| Crystal | Symmetry | Functional | Elastic tensor component C13 [GPa] |
|---|---|---|---|
| HfGe2O6 | C2/m, #12 | ML-r2SCAN | 128 |
| MoScPt6 | P4/mmm, #123 | ML-r2SCAN | 192 |
| Ba2Ti15Nb7Ga10Sn3 | P-6m2, #187 | ML-r2SCAN | 45 |
| NiOs(NH3)6(SCN)6 | P-1, #2 | ML-r²SCAN+rVV10 | 12 |
| Mg2Zr3In5Fe5 | I4cm, #108 | ML-r2SCAN | 57 |
| Sr6Tl3Te3MoS10 | P4/mbm, #127 | ML-r²SCAN+rVV10 | 24 |
| Ca2Ti2Zn4WO13 | P1 | ML-r2SCAN | 92 |
| Zn2GeS4 | R-3, #148 | ML-r2SCAN | 29 |
| La5InAl2 | I4/mcm, #140 | ML-r2SCAN | 30 |
| V2Mo3Sn3 | C2/m, #12 | ML-r2SCAN | 92 |
| Y3Zr3Ti3Zn3C4 | Amm2, #38 | ML-r2SCAN | 60 |
| GdBTiIr2 | Immm, #71 | ML-r2SCAN | 136 |
| La5Pt6 | Cmmm, #65 | ML-r2SCAN | 75 |
| Rb3VF6 | C2/c | ML-r²SCAN+U+rVV10 | 24 |
| LaCu2Au | R-3m | ML-r2SCAN | 58 |
| In3ScCu2 | Pmc2_1, #26 | ML-r2SCAN | 56 |
| V9S8 | P1, #1 | ML-r2SCAN | 33 |
| VMn2O7 | C2/c, #15 | ML-r²SCAN+U | 87 |
| Sc4Co3Si4Ir4Ru | P-6, #174 | ML-r2SCAN | 140 |
| Ba2Ga3InSn4 | P-4m2, #115 | ML-r2SCAN | 27 |
| NiAl3O6 | Cmmm, #65 | ML-r²SCAN+U | 143 |
| KGe2Co3O9 | P6_3/mmc, #194 | ML-r²SCAN+U | 50 |
| TaNi4B2 | Cmmm, #65 | ML-r2SCAN | 203 |
| Hf24H24RhN6O4 | P-1, #2 | ML-r²SCAN+rVV10 | 110 |
| Ti2FeCuN | P4/mmm, #123 | ML-r2SCAN | 96 |
| Am2Hf2O5S2 | I4/mmm, #139 | ML-r2SCAN | 95 |
| La3Y9Mg3GaRh9 | P1, #1 | ML-r2SCAN | 60 |
| ZrTiTe | Pnma, #62 | ML-r2SCAN | 71 |
| Y4Sc2Ni9Te6 | Cmmm, #65 | ML-r2SCAN | 56 |
| HgSnS | P3m1, #156 | ML-r²SCAN+rVV10 | 17 |
| BaNbAu3F10 | P-1, #2 | ML-r2SCAN | 22 |
| Nb8Si2Sb4Pd4Pt5 | I-42m, #121 | ML-r2SCAN | 142 |